ML-DFT-r2SCAN gives orthorhombic AlBCa2Pt9Sn2 in Pmm2 a ΔH_f of -0.76 eV/atom.

ML-r2SCAN+rVV10 gives tetragonal Cl2F4LiV in I4/mmm a hole effective mass of 1.94 m_e.

ML-r2SCAN+rVV10 with HSE06 band edges predicts that the P3121 GeO2 (01-11)/I-42d CuAlTe2 (110) heterojunction, fit 2 has a valence band offset E_v(GeO2) − E_v(CuAlTe2) of -3.57 eV.

ML-r2SCAN with HSE06 band edges predicts that VP4 on 4H-SiC(0001) (remark: this method failed a lab check) has a barrier height Φ_Bn of 0.68 eV.

ML-DFT-r2SCAN predicts that the rhombohedral Ca4Ga2Sr (10-11) surface in R-3c has a work function φ of 2.71 eV.

ML-r2SCAN+rVV10 gives amorphous Sb19As31Te50 (remark: a learned potential made the glass) a modulus of elasticity in tension of 21.2 GPa.

ML-r2SCAN+rVV10 predicts that the (10-10) surface of Nd3ZnSb5 in P63/mcm has a γ_surf of 0.75 J m-2.

ML-DFT-r2SCAN predicts that orthorhombic AlHf2Zn2 in Cmmm has an estimated VBM–CBM gap of 0.00 eV.

ML-HSE06 + SOC predicts that the AlSb/InP0.625As0.375 heterojunction, coherently strained to (001)-oriented GaSb (remark: this method failed a lab check) has a valence band offset E_v(AlSb) − E_v(InAs0.375P0.625) of 0.33 eV.

ML-DFT-r2SCAN gives a NbGa3/GaN (000-1) Schottky contact an areal energy density of the interface of 1.16 J m-2.

ML-DFT-r2SCAN gives amorphous Ni49Si33Nb18 (remark: a learned potential made the glass) an energy of formation of -0.42 eV/atom.

ML-DFT-r2SCAN predicts that monoclinic AlFO4Se in C2/c has a hole effective mass of 3.3 m_e.

ML-DFT-r2SCAN gives the interface between largely disordered Tl3Zr and a-HfO2, interfacial oxygen 4.5 nm⁻² (remark: a learned potential made the glass) an unrelaxed W_sep of 3.15 J m-2.

ML-r2SCAN+rVV10 with HSE06 band edges gives 1L SnSe contacted by VTe2 (remark: this method failed a lab check) a barrier height Φ_Bn of 1.34 eV.

ML-DFT-r2SCAN gives hexagonal In4Li7PtSb12 in P-6m2 a ΔH_f of -0.33 eV/atom.

ML-DFT-HSE06 predicts that orthorhombic Ba2BiNbO6 in Pmmn has an estimated VBM–CBM gap of 3.14 eV.